Approximate values: calculated results with some random noise added.

For the GaAsP (25% P)–GaAsP (12.5% P) heterointerface, strained to GaAs (001), the approximate HSE06 + spin-orbit coupling electron barrier from GaAs<sub>0.75</sub>P<sub>0.25</sub> into GaAs<sub>0.875</sub>P<sub>0.125</sub> is about 0.0 eV.
In this work, the activation energy of diffusion for vacancy-assisted diffusion of substitutional manganese on niobium sites in bcc Nb (Im-3m) at the approximate DFT-r2SCAN level is about 3.5 eV.
In the approximate DFT-HSE06 description of Mg on Ga's site next to Se on As's site in zinc-blende GaAs (F-43m), the pairing energy (energy released on pairing) for neutral pair from neutral constituents is 2.06 eV.
If approximate r²SCAN with HSE06 band edges is used for AlGaSb<sub>2</sub>(001) with a Ga overlayer (remark: this method failed a lab check: a barrier's change between two contacts on one III–V crystal; this method failed a lab check: a barrier's change between two nitrides or other such compounds on Si or Ge), the resulting n-type SBH is 0.57 eV.
Here the migration barrier for 3D diffusion for vacancy-assisted diffusion of substitutional tin on rhodium sites in fcc Rh (Fm-3m) is given by approximate DFT-r2SCAN as 1.88 eV.
If you need the electron barrier from MgS into Al<sub>0.1875</sub>Ga<sub>0.8125</sub>As for the MgS–AlGaAs (18.75% Al) heterointerface, strained to GaAs (110) (remark: this method failed a lab check: barrier for electrons), approximate HSE06 + spin-orbit coupling gives about -0.29 eV.
If approximate HSE06 + spin-orbit coupling is used for the InP–In<sub>0.875</sub>Ga<sub>0.125</sub>As<sub>0.6875</sub>P<sub>0.3125</sub> heterointerface, strained to InP (001), the resulting hole barrier from InP into In<sub>0.875</sub>Ga<sub>0.125</sub>As<sub>0.6875</sub>P<sub>0.3125</sub> is about -0.48 eV.
Checked the approximate DFT-HSE06 impurity energy in bulk Si<sub>0.5</sub>Ge<sub>0.5</sub> relative to bulk germanium for Bi in place of Ge or Si at the interface of Si0.5Ge0.5 on Ge(001) (1.55×10¹⁴ per cm²) (remark: the alloy is an ordered stand-in) and got about -0.03 eV.
Approximate r²SCAN+rVV10 puts the work of separation (WoS) for hexagonal NbN(10-11) grown on Cs<sub>2</sub>S<sub>3</sub>(010) (remark: this method failed a lab check: work of separation) at 1.51 J/m^2.
Estimated segregation energy at the most favorable site for rhodium in tungsten at 500 K (approximate DFT-r2SCAN): -2.0 eV.
With the approximate r²SCAN (VASP, relaxed) functional, the dopant segregation energy referenced to the bulk for the B dopant occupying void site 2, surrounded by 1 Ti and 2 Si atoms, in the film of amorphous-Ti<sub>0.50</sub>Si<sub>0.50</sub>-on-Si contact sample 4 works out to about -0.71 eV.
The table lists the approximate DFT-r2SCAN band offset shift (Si<sub>0.75</sub>Ge<sub>0.25</sub> − Si) for substitutional Pb on Ge or Si sites at the Si<sub>0.75</sub>Ge<sub>0.25</sub>/Si(001) interface (1.69×10¹⁴ per cm²) (remark: the alloy is an ordered stand-in) as about -0.02 eV.
Based on approximate DFT-HSE06, the pairing energy (energy released on pairing) for neutral pair from neutral constituents for the complex formed by a selenium substitutional and the nickel interstitial in diamond cubic Si is estimated at about -0.08 eV.
The approximate DFT-r2SCAN result for the lowest energy found at a separation of 3.8 Å relative to the nearest-neighbor pair (charge state -4) of the complex formed by carbon substituting for oxygen and carbon substituting for oxygen in Hf1 O2 (Pca2<sub>1</sub>) (remark: a level of C_O–C_O may be missing) is about -0.2 eV.
